Estimated by a model fitted to DFT

Formula; Space group; Case; Functional; Remark; Transition level above valence band (+2/0) [eV]
wurtzite aluminium nitride; P6_3mc, No. 186; Cl-Ga pair (Cl_N–Ga_Al); ML-estimated HSE; shallow levels aren't counted; 4.51